These calculated values have been blurred a little, so none is exact

Calculations on H at an interstitial site adjacent to interstitial F in diamond-cubic Ge (space group Fd-3m) with approximate HSE06 yield a binding energy for all-neutral constituents of 1.74 eV.
Calculations on the C_O-H_i pair in monoclinic HfO2 with approximate HSE06 yield a binding energy (positive if they attract) (between neutral defects) of 4.34 eV.
With approximate HSE06, we obtain for a vacancy on the As site beside Mg on the Ga site in zinc-blende GaAs (remark: v_As can rearrange into a lower defect) a binding energy (positive if they attract) (Mg_Ga(-1) + v_As(+3) → Mg_Ga–v_As(+2)) of 1 eV.
With approximate HSE06, we obtain for one W atom in place of a host Hf atom directly beside the Al-on-Hf substitution in HfZrO4 (space group Pc) (an ordered alloy) a binding energy of the -2 complex of 0.29 eV.
With approximate HSE06, we obtain for Zr substituting for In paired with Ga occupying one In site at nearest-neighbour distance in bixbyite In2O3 a binding energy in the neutral charge state of -0.41 eV.
Calculations on aluminum on the tin site next to zinc in place of one tin atom in cassiterite (SnO2) with approximate HSE06 (remark: the host may rearrange around Al_Sn–Zn_Sn(0)) yield an energy lowering upon pairing, Al_Sn(0) + Zn_Sn(0) → Al_Sn–Zn_Sn(0) of 1.1 eV.
Calculations on a calcium atom occupying an aluminum site paired with a Zr_Al substitution in wurtzite AlN with approximate HSE06 yield a binding energy with pair and constituents neutral of 4.28 eV.
Calculations on the nearest-neighbour pair of a vacant Ga site and Be occupying one Ga site in hexagonal GaN with approximate HSE06 (remark: Be_Ga–v_Ga(-4) may not be converged; Be_Ga–v_Ga can rearrange into a lower defect) yield a binding energy (positive if they attract) (Be_Ga(-1) + v_Ga(-3) → Be_Ga–v_Ga(-4)) of -0.84 eV.
Calculations on the first-neighbour pair formed by interstitial H and the O interstitial in α-Al2O3 (space group R-3c) with approximate HSE06 yield an energy lowering upon pairing, H_i(+1) + O_i(0) → H_i–O_i(+1) of 0.28 eV.
Calculations on the Cl_C-F_i complex in 4H-SiC with approximate HSE06 yield a binding energy (positive if they attract) (Cl_C(+1) + F_i(-1) → Cl_C–F_i(0)) of 1.42 eV.
Calculations on a N_O substitution paired with Zr substituting for Si in α-quartz SiO2 (space group P3221) with approximate HSE06 yield a binding energy evaluated at the conduction band's bottom of -0.58 eV.
Calculations on a C atom occupying an O site paired with N in place of one O atom in monoclinic ZrO2 (space group P21/c) with approximate HSE06 (remark: a level of C_O–N_O may be missing) yield a binding energy with the Fermi level at the conduction band's bottom of -0.43 eV.